Surrogate-model predictions for known or invented materials (not simulated directly).

Within an ML model of a learned potential, amorphous As19Ga18Si6S57 is found to have a ρ of 3.00 g cm⁻³.
Within ML-r2SCAN+rVV10, amorphous Ga10S66Al24 (remark: a learned potential made the glass) is found to have a Young's modulus of 32.1 GPa.
Within ML-r2SCAN+U and HSE06, CaLaFeHfO6 (#1) is found to have a high-frequency relative permittivity of 4.48.
A lithium substitutional on hydrogen in C15H15N5O2 (#43) was studied in ML-r2SCAN with HSE06 band edges (remark: further charges may be stable), where its trap level E_t − E_v (0/−1) equals 3.38 eV.
CdSe (0001) with a MoPt2Si3 overlayer was studied in ML-DFT-r2SCAN, where its interfacial energy equals 0.90 J m-2.
GdAg7O12 (#204) was studied in ML-r2SCAN+U, where its shear modulus of elasticity equals 53 GPa.
an amorphous SiO2/HfO2 gate stack with 50% Ba–50% Li oxide dipole layer was studied in ML-DFT-r2SCAN (remark: a learned potential made the glass; this method failed a lab check; the HfO2 is largely crystalline), where its V_t shift equals -1.199 V.
Within ML-DFT-PBEsol, ThTcCo (#74) is found to have a shear modulus of elasticity of 31.6 GPa.
K3SnSe3 (C2/m) was studied in ML-DFT-r2SCAN, where its shear modulus of elasticity equals 9.4 GPa.
Within ML-DFT-r2SCAN, Eu2PdH4 (#62) is found to have an electron effective mass m* of 0.96 mₑ.
Within ML-r2SCAN+rVV10, TaN-terminated Ta2N (11−21) with a Mg (0001) overlayer (remark: this method failed a lab check) is found to have a work of separation of 2.29 J m-2.
Within ML-DFT-r2SCAN, a film of crystalline IrRu on a-Al2O3, interfacial oxygen 2 nm⁻² (remark: a learned potential made the glass) is found to have a work of separation with slabs frozen at the interface geometry of 1.41 J m-2.
the Mg2OSe (010) surface (#59) was studied in ML-DFT-r2SCAN, where its surface energy σ equals 0.82 J m-2.
Within ML-DFT-r2SCAN, Ba3Mg3Al2Ga2O12 (#15) (remark: without LO-TO splitting) is found to have a highest optical phonon frequency at Γ of 846 1/cm.
BaMg2Bi2 (0001)/Ba2HfS4 (001) was studied in ML-r2SCAN+rVV10 with HSE06 band edges, where its valence band offset ΔE_v (positive if lower in Ba2HfS4) equals 2.24 eV.
LaCo2Ge (#166) was studied in ML-DFT-r2SCAN, where its incompressibility equals 93 GPa.
a ZrIr3 (110)/CaCN2 (01-12) stack was studied in ML-r2SCAN+rVV10 with HSE06 band edges (remark: this method failed a lab check), where its E_c − E_F at the interface equals 2.40 eV.
Within ML-HSE06+D3, ScAs3Se6 (#2) is found to have a predicted energy gap of 1.41 eV.
Within ML-DFT-r2SCAN, the Ni2NbSn (21-30) surface (#194) is found to have a surface energy σ of 1.94 J m-2.
Within an ML model of a dielectric-dependent hybrid + SOC, the PbHfO3–YLuO3 heterointerface, coherently strained to (001)-oriented LaSc0.25In0.75O3 (remark: this method failed a lab check) is found to have a valence band offset ΔE_v (positive if lower in YLuO3) of 0.25 eV.
Within ML-r2SCAN+rVV10 with HSE06 band edges, a hexagonal La (0001)/Ba2ZnO3 (010) stack (remark: this method failed a lab check) is found to have an E_c − E_F at the interface of 1.10 eV.
Within ML-DFT-HSE06, TlScO2 (#166) is found to have a high-frequency relative permittivity of 6.60.
The (001) surface of Sr3Sb2Ge2 (Immm) was studied in ML-DFT-r2SCAN, where its work function Φ equals 2.16 eV.
Within ML-DFT-r2SCAN, amorphous Hf45P19Zr21Co15 (remark: a learned potential made the glass) is found to have a ΔE_form of -0.56 eV atom⁻¹.
Within ML-DFT-HSE06, the InAlSb2 (110) surface (#122) (from the bulk band edges) is found to have an ionization potential of 5.02 eV.
Within ML-DFT-r2SCAN, Mn7FePd2N3 (#12) is found to have a Drude plasma frequency of 2.12 eV.
Fr2Pt3Ge4 (#139) was studied in ML-r2SCAN+rVV10, where its incompressibility equals 33.9 GPa.
Be6CuAu (#173) was studied in ML-DFT-HSE06, where its predicted energy gap equals 0.00 eV.
the CsKGeF6 (2-1-12) surface (#149) was studied in ML-DFT-r2SCAN, where its ionization potential equals 8.19 eV.
Within ML-r2SCAN+rVV10, the Cs2MgTe2 (112) surface (#115) is found to have a surface energy σ of 0.29 J m-2.
Within ML-DFT-r2SCAN, crystalline ScTaN2 on amorphous HfO2 (remark: a learned potential made the glass) is found to have a work of separation with slabs frozen at the interface geometry of 2.25 J m-2.
Within ML-r2SCAN+rVV10, La2GeSe4 (#227) is found to have a predicted energy gap of 1.43 eV.